1. Pt$_2$SnZr$_3$N$_4$O$_{22}$ in P$\bar{1}$: ML-r2SCAN meta-GGA ΔH$_f$ -1.43 eV per atom
2. AcPb$_2$Br$_2$F$_5$ in C2/m: ML-r2SCAN+rVV10 ΔH$_f$ -2.93 eV per atom
3. Al$_2$Cr$_3$O$_{12}$ (aluminum chromium oxide) in R$\bar{3}$: ML-r2SCAN meta-GGA ΔH$_f$ -2.18 eV per atom
4. intermetallic Mg$_3$V$_2$In$_3$ in Pmmm: ML-r2SCAN meta-GGA ΔH$_f$ -0.09 eV per atom